Formula & Space group & Theory & ∂E$_g$/∂p [meV/GPa] \\
\hline
GaCd$_2$LiS$_4$ & Pmn2$_1$, #31 & ML-r2SCAN meta-GGA & 56 \\